Machine-learning estimates, not calculations

beta-Ga2O3 in C2/m, N on O's site next to interstitial Na
functional: ML-predicted HSE06
E_bind (positive means attraction) for N_O^0 + Na_i^+ → (N_O-Na_i)^+: -0.02 eV

monoclinic ZrO2 in P21/c, Sr on Zr's site next to W on Zr's site
functional: surrogate HSE06
E_bind (positive means attraction) for E_F at the CBM: -0.23 eV

ZB gallium arsenide, complex formed by interstitial fluorine and interstitial vanadium
functional: estimated HSE06
E_bind (positive means attraction) for F_i^- + vanadium_i^+ → (F_i-vanadium_i)^0: 0.72 eV

monoclinic hafnium oxide in P21/c, As_O–Li_i
functional: ML-estimated HSE06
remark: shallow levels aren't counted
ε(8+/6+) − E_v: 0.77 eV

wurtzite aluminum nitride, migration of the tellurium interstitial, neutral charge state
functional: estimated r2SCAN
migration barrier: 1.09 eV

zincite (zinc oxide), Al_Zn–Zn_i
functional: ML-estimated HSE06
remark: shallow levels aren't counted
ε(3+/+) − E_v: 2.34 eV

alpha-Al2O3 in R-3c, Ca on Al's site next to Li on Al's site
functional: ML-predicted HSE06
remark: shallow levels aren't counted
acceptor ionization energy (0/−): 1.41 eV

bixbyite In2O3 in Ia-3, Zn on In's site next to interstitial vanadium (V, which isn't a vacancy)
functional: ML-predicted HSE06
E_bind (positive means attraction) for E_F at the CBM: 1.18 eV

diamond-cubic Ge in Fd-3m, Zn on Ge's site next to interstitial N
functional: ML-estimated HSE06
E_bind (positive means attraction) for Zn_Ge^2- + N_i^+ → (Zn_Ge-N_i)^-: 1.08 eV

bixbyite yttrium oxide, I_O–F_i
functional: ML-estimated HSE06
E_bind (positive means attraction) for I_O^+ + F_i^- → (I_O-F_i)^0: 0.84 eV

ordered Hf0.5Zr0.5O2 in Pc, Al_Zr–Zn_Hf, ordered alloy phase
functional: surrogate HSE06
E_bind (positive means attraction) for neutral pair from neutral constituents: 1.11 eV

diamond cubic silicon, Ag_Si–B_Si
functional: ML-predicted HSE06
E_bind (positive means attraction) for Ag_Si^+ + B_Si^- → (Ag_Si-B_Si)^0: 0.64 eV

alpha-quartz GeO2 in P3121, interstitial K next to interstitial Mn
functional: ML-predicted HSE06
E_bind (positive means attraction) for neutral pair from neutral constituents: 1.95 eV

2H-MoS2 in P63/mmc, In on Mo's site next to interstitial Cl
functional: surrogate HSE06
E_bind (positive means attraction) for In_Mo^- + Cl_i^+ → (In_Mo-Cl_i)^0: 0.86 eV

Y3Al5O12 in Ia-3d, As migration by the interstitial mechanism, garnet, charge +3
functional: ML-HSE06
migration barrier: 1.23 eV

tungstenite (tungsten disulfide) in P63/mmc, Sn_W–F_i
functional: ML-predicted HSE06
E_bind (positive means attraction) for Sn_W^- + F_i^- → (Sn_W-F_i)^2-: -0.37 eV

diamond-cubic carbon, migration of the arsenic interstitial, 3+ charge state
functional: ML-predicted HSE06
migration barrier: 3.69 eV

rutile titanium dioxide in P42/mnm, Sc_Ti–N_i
functional: estimated HSE06
remark: shallow levels aren't counted
ε(2+/+) − E_v: 0.76 eV

c-boron arsenide, C_As–Cl_As
functional: ML-HSE06
E_bind (positive means attraction) for E_F at the CBM: 0.44 eV

hexagonal lanthanum oxide in P-3m1, W_La–Zr_La
functional: surrogate HSE06
E_bind (positive means attraction) for neutral pair from neutral constituents: 0.73 eV

4H-silicon carbide, F_Si–O_C
functional: ML-HSE06
remark: shallow levels aren't counted
E_c − ε(3+/2+): 2.65 eV

IGZO in P2/m, As_Ga–Mg_Ga, ordered alloy phase
functional: surrogate HSE06
E_bind (positive means attraction) for As_Ga^2+ + Mg_Ga^- → (As_Ga-Mg_Ga)^+: 0.86 eV

wurtzite beryllium oxide, In_Be–N_O
functional: estimated HSE06
E_bind (positive means attraction) for In_Be^+ + N_O^+ → (In_Be-N_O)^2+: -0.34 eV

zinc-blende Si0.5Ge0.5, O_Si–Fe_i, ordered alloy phase
functional: ML-estimated HSE06
remark: shallow levels aren't counted
ε(2+/+) − E_v: 0.05 eV

wurtzite gallium nitride in P63mc, As_N–Zr_Ga
functional: surrogate HSE06
remark: shallow levels aren't counted
ε(2+/+) − E_v: 0.03 eV

zircon (ZrSiO4), N_O–Sr_Si
functional: estimated HSE06
remark: shallow levels aren't counted
ε(2−/3−) − E_v: 4.13 eV

rhombohedral perovskite lanthanum aluminate, Al_O–Sn_La
functional: ML-estimated HSE06
E_bind (positive means attraction) for Al_O^- + Sn_La^- → (Al_O-Sn_La)^2-: 1.42 eV

zircon-type hafnium silicate, N_O–Sn_Hf
functional: surrogate HSE06
remark: shallow levels aren't counted
ε(4+/3+) − E_v: 0.91 eV

zinc-blende ZnSe in F-43m, Ba_Zn–Ni_i
functional: surrogate HSE06
E_bind (positive means attraction) for E_F at the VBM: 0.17 eV

orthorhombic disilicon dinitride oxide, migration of the beryllium interstitial, neutral charge state
functional: ML-r2SCAN
migration barrier: 1.2 eV

orthorhombic yttrium fluoride, nitrogen–vacancy pair moving on the fluorine sublattice, 1- charge state
functional: surrogate r2SCAN
migration barrier: 0.87 eV